Machine-learning estimates, not calculations

Crystal & System & Method & Result \\
\hline
silicon & nearest-neighbor pair of Cu on the Si site and B in place of one Si atom & ML-estimated HSE06 & binding energy (positive if they attract) (between neutral defects) 0.47 eV \\
monoclinic HfO2 & C_O-W_Hf pair & ML-predicted HSE06 & association energy for C_O(-1) + W_Hf(+1) → C_O–W_Hf(0) 2.81 eV \\
4H-SiC & nearest-neighbour pair of In occupying one C site and one P atom in place of a host C atom & ML-predicted HSE06 & binding energy in the neutral charge state 1.89 eV \\
alpha-quartz SiO2 & V_O vacancy beside Li in place of one Si atom & ML-estimated HSE06 & defect-pair binding energy for Li_Si(-1) + v_O(0) → Li_Si–v_O(-1) 4.65 eV \\